a-W0.78La0.12Zr0.1O2.12N0.4 was studied in ML-r²SCAN (remark: a learned potential made the glass), where its static dielectric constant ε_0 equals 14.4.

Within ML-r2SCAN+U, monoclinic BiFe2Cl8 in P2, No. 3 is found to have a valence-band hole effective mass of 17.5 m0.

Within ML-r²SCAN, monoclinic Sc6Ge2SnS3 in C2/m, No. 12 is found to have a bulk modulus K of 83 GPa.

The (Sc_Ti + Ti_Sc) defect complex in monoclinic ScTiVBiO7 in C2/c, No. 15 (charge: 0) was studied in ML-r²SCAN, where its formation energy of a pair of neighbouring anti-site defects equals 0.23 eV.